These notes report only estimates from a machine-learned model of what the named methods would give, not calculations or measurements. Some random noise has been added.

The ML-HSE pair binding energy (isolated defects minus complex) for neutral pair from neutral constituents for Li(i)-H(i) in ZB InP is 0.87 eV.
The ML-HSE number for the binding energy (positive if they attract) (between neutral defects) of a defect pair of an Y atom occupying a B lattice site and an interstitial Pd atom in BN (F4̄3m, No. 216) is 1.7 eV.
In this work, the binding energy (neutral pair relative to its separate neutral parts, positive if bound) for the first-neighbour pair formed by the Se monovacancy and an adsorbed S atom in ML WSe₂ at the ML-HSE level is 4.07 eV.
As for a pair made of Hf incorporated on the Mg sublattice and Te incorporated on the O sublattice (Hf_Mg–Te_O) in MgO, the complex binding energy for neutral pair from neutral constituents (positive = bound) with ML-HSE comes out at about -0.5 eV.
As for As on Al's site next to C on O's site in theta-Al2O3 (C2/m), the pair binding energy for neutral pair from neutral constituents (positive if bound) with ML-HSE comes out at 5.2 eV.
Our ML-HSE estimate of the pair binding energy (neutral defects, isolated defects minus complex) for interstitial H next to interstitial S in wurtzite BeO (P63mc) is 4.3 eV.
The predicted pair dissociation energy (energy needed to split the neutral pair into isolated neutral defects) for the Bi-on-S substitution as a nearest neighbour of an added S atom on top of the layer in ML WS₂, using ML-HSE, is 0.54 eV.
In the ML-HSE description of S on O's site next to interstitial Ta in Cu2O (Pn-3m), the E_bind (neutral defects, positive if bound) is about 0.2 eV.
